A fitted model's guesses for materials that may not exist (not simulated directly).

ML-DFT (r2SCAN) run on monoclinic LaIn₃Ga₃Ir (Cm) finished: single-crystal elastic constant C11 = 119 GPa
ML-DFT (r2SCAN) run on orthorhombic Re₂SnFe (Pmm2) finished: single-crystal elastic constant C11 = 374 GPa
ML-DFT (r2SCAN) run on monoclinic Y₄Zr₈Ni₃Rh₉ (Pc) finished: single-crystal elastic constant C11 = 186 GPa
ML-DFT (r2SCAN) run on orthorhombic La₂YMn₆Cu₃Ge₅ (Pmm2) finished: single-crystal elastic constant C11 = 166 GPa
ML-r2SCAN+rVV10 run on GeP2S7 (Fddd) finished: single-crystal elastic constant C11 = 32 GPa
ML-DFT (r2SCAN) run on monoclinic Sc₁₂NiC₆S₃ (Cm) finished: single-crystal elastic constant C11 = 211 GPa
ML-r2SCAN+rVV10 run on monoclinic Te₃As₂Se₆ (P2₁/m) finished: single-crystal elastic constant C11 = 35 GPa
ML-DFT (r2SCAN) run on monoclinic Y₂Mn₆Nb₅Si₅ (C2/m) finished: single-crystal elastic constant C11 = 234 GPa
ML-DFT (r2SCAN) run on monoclinic Nb₂InCu₂Si₂ (C2/c) finished: single-crystal elastic constant C11 = 253 GPa
ML-DFT (r2SCAN) run on cubic NdYAl₃Cd₄ (Pm-3m) finished: single-crystal elastic constant C11 = 113 GPa
ML-DFT (r2SCAN) run on cubic CsPo₂C₆ (Fd-3m) finished: single-crystal elastic constant C11 = 161 GPa
ML-DFT (r2SCAN) run on tetragonal K₂SnF₆ (P4₂/mnm) finished: single-crystal elastic constant C11 = 38 GPa
ML-DFT (r2SCAN) run on orthorhombic La₆Ga₄Sn₃F₂ (Amm2) finished: single-crystal elastic constant C11 = 106 GPa
ML-DFT (r2SCAN) run on cubic Cs₃Li₂InSi₅ (F-43m) finished: single-crystal elastic constant C11 = 55 GPa
ML-DFT (r2SCAN) run on monoclinic NaCa₃(HAsO₄)₂(AsO₄) (C2/c) finished: single-crystal elastic constant C11 = 127 GPa
ML-DFT (r2SCAN) run on tetragonal Co₄Ni₄Pt (I4/mmm) finished: single-crystal elastic constant C11 = 385 GPa
ML-DFT (r2SCAN) run on tetragonal MgSc₁₀FeSnC₆ (I4mm) finished: single-crystal elastic constant C11 = 222 GPa
ML-DFT (r2SCAN) run on cubic Ba₂CrSbO₆ (Fm-3m) finished: single-crystal elastic constant C11 = 301 GPa
ML-r2SCAN+rVV10 run on YC3N5 (Cm) finished: single-crystal elastic constant C11 = 114 GPa
ML-DFT (r2SCAN) run on tetragonal TaGaRu₂ (P4/mmm) finished: single-crystal elastic constant C11 = 421 GPa
ML-DFT (r2SCAN) run on monoclinic V₃W₂ (C2/m) finished: single-crystal elastic constant C11 = 336 GPa
ML-DFT (r2SCAN) run on BaCuZn2 (R3m) finished: single-crystal elastic constant C11 = 111 GPa
ML-DFT (r2SCAN) run on hexagonal LaMgIr (P-62m) finished: single-crystal elastic constant C11 = 121 GPa
ML-r2SCAN+rVV10 run on YAg2SnTe4 (R-3m) finished: single-crystal elastic constant C11 = 83 GPa
ML-DFT (r2SCAN) run on tetragonal Y₂MnPbC (P4/mmm) finished: single-crystal elastic constant C11 = 173 GPa
ML-r2SCAN+rVV10 run on YIn7Ga24Se48 (C2/c) finished: single-crystal elastic constant C11 = 62 GPa
ML-DFT (r2SCAN) run on Ni2O(SeO4) (C2/m) finished: single-crystal elastic constant C11 = 141 GPa
ML-DFT (r2SCAN) run on rhombohedral Sr₇Y₆SeF₃₀ (R-3) finished: single-crystal elastic constant C11 = 155 GPa
ML-DFT (r2SCAN) run on MgMn10Sb9Ir (P21/c) finished: single-crystal elastic constant C11 = 104 GPa
ML-DFT (r2SCAN) run on Sr2InGe2 (P4/mbm) finished: single-crystal elastic constant C11 = 72 GPa
ML-DFT (r2SCAN) run on hexagonal Ti₂VB₆ (P6/mmm) finished: single-crystal elastic constant C11 = 630 GPa
ML-DFT (r2SCAN) run on tetragonal Hf₃Pd₄As₄ (I-42m) finished: single-crystal elastic constant C11 = 159 GPa